W(La) alloy at 450 K | ML-r²SCAN | segregation free energy at grain boundaries (ΔF_seg) -2.67 eV
Ti in Cu at 500 K | ML-r²SCAN | segregation free energy at grain boundaries (ΔF_seg) -0.45 eV
Ca-doped hcp-Co at 400 K | ML-r²SCAN | segregation free energy at grain boundaries (ΔF_seg) -1.40 eV
Al(C) alloy at 700 K | ML-r²SCAN | segregation free energy at grain boundaries (ΔF_seg) -0.46 eV
Al(F) alloy at 700 K | ML-r²SCAN | segregation free energy at grain boundaries (ΔF_seg) -0.74 eV
Ru(N) alloy at 550 K | ML-r²SCAN | segregation free energy at grain boundaries (ΔF_seg) -1.16 eV
Ag(Tc) alloy at 600 K | ML-r²SCAN | segregation free energy at grain boundaries (ΔF_seg) -0.04 eV
S in Ti at 400 K | ML-r²SCAN | segregation free energy at grain boundaries (ΔF_seg) -0.52 eV